| Compound | Space group | System | Functional | Result |
|---|---|---|---|---|
| NaYSiO4 | Pnma, #62 | temp. 300 K | ML-r²SCAN | tunnelling percent of conductivity 6.8 |
| ScYSe3 | Pnma, #62 | - | ML-r2SCAN+rVV10 and r2SCAN | strongest infrared line's intensity 504 km/mol |
| BiIn2Se4I | Pnma, #62 | - | ML-r2SCAN with spin–orbit coupling | r2SCAN gap with the coupling 1.51 eV |
| Cs2LiAlCl6 | P-3m1, #164 | - | ML-r2SCAN+rVV10 | hole mass (in the ab plane) 2.26 m_e |